Estimates, from a fitted model

Columns: ML-estimated isotropic shear modulus [GPa]; ML-estimated melting point T_m [K]
Mn₂.₄₃Fe₀.₄₇Ca₀.₁₂Al₁.₉₈Si₂.₅₅C₀.₄₅O₁₂ is 90, 1584
Ni₂Ge (Fm3̄m, #225) is 48, 1314
Mo₀.₄W₀.₆Se₂ is 36, 1529
TaC₀.₈₈₂B₀.₀₉₈ is 200, 3476
In₀.₁Pb₀.₉ is 9, 516
Be₃Bi₂ is 28, 1110
SAu₈ (I4/mmm, #139) is 19, 1094
Sn₆Ag₇F₃₁ is 15, 718
Sb2Se5 (P21/c) is 11, 663
Si₀.₉₅Ge₀.₀₅S₂ is 12, 1226
TbRuGe₃ is 49, 1430
Na₂HBrO is 11, 722
Sr₀.₁₆Ti₀.₈₄B₂ is 210, 2880
Gd₂Fe₃Si₃O₁₂ (Ia3̄d, #230) is 63, 1720
CoNa₂Pb (P6₃/mmc, #194) is 14, 813
SrCo(TcO₃)₂ (C2/c, #15) is 56, 1634
Cd₂Sn is 16, 522
TiS₁.₉O₀.₁ (C2/m, #12) is 29, 1390
HoMgAl5C5 is 110, 2129
Ba₀.₄₂Ni₄Sb₁.₈Sn₁₀.₂ (Im3̄, #204) is 40, 983
Rb₃La₂F₉ is 18, 1161
La3N2 is 34, 1880
ScH₃ (P6₃/mmc, #194) is 58, 1207
Ba0.5Sr0.5F2 is 28, 1537